LaPd2Au3 (P6/mmm) | ML-DFT-r2SCAN | imaginary part of the interband dielectric function at 3 eV 11.7